crystal & space group & case & method & remark & result \\
\hline
Pt$_7$Na$_3$B$_2$(0001) slab & R$\bar{3}$m & - & ML-r2SCAN & - & surface formation energy 1.08 J/m² \\
Pt$_2$Pd$_9$Ag$_2$Al$_2$Mg$_2$Sr$_2$ & I4/mmm & - & ML-r2SCAN & - & bulk modulus B$_0$ 113 GPa \\
MoSmO$_4$I(001) slab & P2$_1$/c & - & ML-r2SCAN & 4f levels left out & valence band maximum below the vacuum level 7.16 eV \\
Lu$_4$Ba$_3$O$_9$(0001) slab & R32 & - & an ML model of the study of adsorption in HSE06 (starting from r2SCAN's structures) & - & CO adsorption energy (HSE06) -0.94 eV \\
NiCo$_2$Fe$_2$Ti(100) slab & P4/nmm & - & ML-r2SCAN & - & E$_{vac}$ − E$_F$ 4.45 eV \\
Ba$_3$GeS & Imma & - & ML-r2SCAN+rVV10 & - & m$_e$* 0.36 m0 \\
cubic TiC(100) on orthorhombic TiSi(210) & - & - & ML-r2SCAN+rVV10 & this method failed a lab check & W$_{sep}$ 2.38 J/m² \\
InPSe₃Te & P1, No. 1 & 300 K & ML-r2SCAN+rVV10 & - & phonon thermal conductivity of the isotopically pure crystal 1.84 W m⁻¹ K⁻¹ \\